Estimated by a model fitted to DFT

Task: estimate the ML-r2SCAN+rVV10 result for a bismuth oxyselenide (101) (I4/mmm)/Bi2Te2S (0001) (R-3m) stack.
Answer: W_sep 0.33 J m-2

Q: What does ML-r2SCAN+rVV10 give for a Zr2Se (010) (Pnnm)/yttrium oxyfluoride (01-12) (R-3m) stack (remark: this method failed a lab check: work of separation)?
A: The W_sep is 1.54 J m-2.

Task: estimate the ML-r2SCAN+rVV10 result for an osmium (10-11) (P6_3/mmc)/PdGa (110) (P2_13) stack.
Answer: W_sep 4.17 J m-2

Task: estimate the ML-r2SCAN+rVV10 result for a germanium telluride (110) (Fm-3m)/platinum diphosphide (110) (Pa-3) stack.
Answer: W_sep 1.75 J m-2

Task: estimate the ML-r2SCAN+rVV10 result for Pnma Ni2Si(101) on Fm-3m Pd(110).
Answer: W_sep 4.17 J m-2

Task: estimate the ML-r2SCAN+rVV10 result for a Ru2Si (100) (Pnma)/niobium-tin (110) (Pm-3n) stack.
Answer: W_sep 5.86 J m-2

Q: What does ML-r2SCAN+rVV10 give for a vanadium (110) (Im-3m)/lanthanum aluminate (10-14) (R-3c) stack (remark: this method failed a lab check: work of separation)?
A: The W_sep is 2.27 J m-2.

Task: estimate the ML-r2SCAN+rVV10 result for a ruthenium diantimonide (110) (Pnnm)/lanthanum oxide (110) (Ia-3) stack.
Answer: W_sep 0.82 J m-2

Q: What does ML-r2SCAN+rVV10 give for a thorium oxytelluride (001) (P4/nmm)/AlInP2 (100) (P-4m2) [zincblende (110)] stack?
A: The W_sep is 0.28 J m-2.

Q: What does ML-r2SCAN+rVV10 give for a vanadium (100) (Im-3m)/AuSn4 (001) (Ccce) stack?
A: The W_sep is 2.98 J m-2.

Q: What does ML-r2SCAN+rVV10 give for Im-3m Cr(100) on Fm-3m NdSe(100)?
A: The W_sep is 1.62 J m-2.

Q: What does ML-r2SCAN+rVV10 give for the carbon (001) (diamond structure)/zirconium (0001) interface (remark: this method failed its lab check)?
A: The W_sep is 4.46 J m-2.

Q: What does ML-r2SCAN+rVV10 give for a HfRu (110) (Pm-3m)/palladium diantimonide (110) (Pa-3) stack?
A: The W_sep is 2.99 J m-2.

Q: What does ML-r2SCAN+rVV10 give for a chromium aluminum carbide (0001) (P6_3/mmc)/NbIr3 (110) (Pm-3m) stack?
A: The W_sep is 5.58 J m-2.

Task: estimate the ML-r2SCAN+rVV10 result for Fm-3m Ag(100) on P42/mnm MgH2(110) (remark: this method failed a lab check: work of separation).
Answer: W_sep 0.98 J m-2

Q: What does ML-r2SCAN+rVV10 give for P4/mmm TiAlN2(110) [rock salt (100)] on Pmna PdP2O6(010) (remark: this method failed a lab check: work of separation)?
A: The W_sep is 1.89 J m-2.

Task: estimate the ML-r2SCAN+rVV10 result for a platinum silicide (100) (Pnma)/carbon (100) (Fd-3m) stack (remark: this method failed a lab check: work of separation).
Answer: W_sep 3.73 J m-2

Q: What does ML-r2SCAN+rVV10 give for the silica (110) (rutile structure)/copper (001) interface (remark: this method failed a lab check: a work of adhesion's change between two substrates)?
A: The W_sep is 0.93 J m-2.

Q: What does ML-r2SCAN+rVV10 give for an AlInP2 (100) (P-4m2) [zincblende (110)]/sodium chloride (100) (Fm-3m) stack?
A: The W_sep is 0.42 J m-2.

Q: What does ML-r2SCAN+rVV10 give for a tantalum dioxide (110) (P4_2/mnm)/Sr3SiO (010) (Pnma) stack (remark: this method failed a lab check: work of separation)?
A: The W_sep is 2.12 J m-2.

Task: estimate the ML-r2SCAN+rVV10 result for I4/m Ti5Se4(100) on Fm-3m HfC(100).
Answer: W_sep 0.85 J m-2

Task: estimate the ML-r2SCAN+rVV10 result for a palladium (100) (Fm-3m)/CZTS (001) (I-4) stack (remark: this method failed a lab check: work of separation).
Answer: W_sep 1.89 J m-2

Q: What does ML-r2SCAN+rVV10 give for an AuZn (110) (Pm-3m)/LaMg2 (110) (Fd-3m) stack?
A: The W_sep is 2.6 J m-2.

Task: estimate the ML-r2SCAN+rVV10 result for a Ti8Se3 (001) (C2/m)/PdCoO2 (01-12) (R-3m) stack.
Answer: W_sep 3.46 J m-2